| Formula | Method | Remark | Formation energy [eV/atom] |
|---|---|---|---|
| a-Si0.79Sc0.14Ta0.07O1.96 | ML-r²SCAN | a learned potential made the glass | -3.01 |
| a-Ga0.16Te0.74Se0.1 | ML-r²SCAN+D3 | a learned potential made the glass | -0.07 |